ML-r2SCAN+rVV10 gives R-3m RbLaSe2(0001) on Fm-3m CdF2(111) (remark: this method failed a lab check) an interface separation energy of 0.27 J m⁻².

ML-r2SCAN+rVV10 gives Sc$_{2}$S$_{3}$(001) [Fddd] on a ZnO(11$\bar{2}$0) [P6$_{3}$mc] substrate (remark: this method failed a lab check) an interface separation energy of 1.33 J m⁻².

ML-r2SCAN+rVV10 gives FeNi$_{3}$(110) [Pm$\bar{3}$m] on a LiF(100) [Fm$\bar{3}$m] substrate (remark: this method failed a lab check) an interface separation energy of 0.65 J m⁻².

ML-r2SCAN+rVV10 predicts that Pm-3m Sr3SnO(110) on P213 FeSi(100) (remark: this method failed a lab check) has an interface separation energy of 1.54 J m⁻².

ML-r2SCAN+rVV10 predicts that Cu$_{2}$SiSe$_{3}$(010) [Cc] on a RuSi(110) [P2$_{1}$3] substrate (remark: this method failed a lab check) has an interface separation energy of 1.67 J m⁻².

ML-r2SCAN+rVV10 predicts that C(0001) [P6$_{3}$/mmc] on a Pb$_{2}$OClF(010) [Cmme] substrate (remark: this method failed a lab check) has an interface separation energy of 0.24 J m⁻².

ML-r2SCAN+rVV10 gives R-3m BaTiF6(11-20) on C2/c NdNbO4(110) (remark: this method failed a lab check) an interface separation energy of 0.73 J m⁻².

ML-r2SCAN+rVV10 gives AgInSe$_{2}$(101) [I$\bar{4}$2d] on an Y$_{2}$O$_{2}$S(0001) [P$\bar{3}$m1] substrate, lattice match 2 (remark: this method failed a lab check) an interface separation energy of 0.46 J m⁻².

ML-r2SCAN+rVV10 gives YAg(110) [Pm$\bar{3}$m] on a Bi$_{2}$MgO$_{6}$(110) [P4$_{2}$/mnm] substrate (remark: this method failed a lab check) an interface separation energy of 6.06 J m⁻².

ML-r2SCAN+rVV10 gives Sb$_{2}$Te$_{3}$(0001) [R$\bar{3}$m] on a SnO$_{2}$(110) [P4$_{2}$/mnm] substrate, lattice match 3 (remark: this method failed a lab check) an interface separation energy of 0.44 J m⁻².

ML-r2SCAN+rVV10 gives Bi$_{2}$O$_{2}$Se(112) [I4/mmm] on an Ag$_{3}$PSe$_{4}$(010) [Pmn2$_{1}$] substrate (remark: this method failed a lab check) an interface separation energy of 0.45 J m⁻².

ML-r2SCAN+rVV10 predicts that PbTe(110) [Fm$\bar{3}$m] on a Ta(110) [Im$\bar{3}$m] substrate, lattice match 2 (remark: this method failed a lab check) has an interface separation energy of 2.41 J m⁻².

ML-r2SCAN+rVV10 gives Fm-3m Au(111) on F-43m BP(110) (remark: this method failed a lab check) an interface separation energy of 1.80 J m⁻².

ML-r2SCAN+rVV10 predicts that ZrW$_{2}$(111) [Fd$\bar{3}$m] on a Ni$_{5}$Ge$_{3}$(100) [C2] substrate (remark: this method failed a lab check) has an interface separation energy of 5.12 J m⁻².

ML-r2SCAN+rVV10 gives MoO$_{2}$(001) [P4$_{2}$/mnm] on a Co$_{2}$MnSn(100) [Fm$\bar{3}$m] substrate (remark: this method failed a lab check) an interface separation energy of 3.57 J m⁻².

ML-r2SCAN+rVV10 gives Pm-3m BaMoO3(110) on P-3m1 SrZn2As2(0001) (remark: this method failed a lab check) an interface separation energy of 0.85 J m⁻².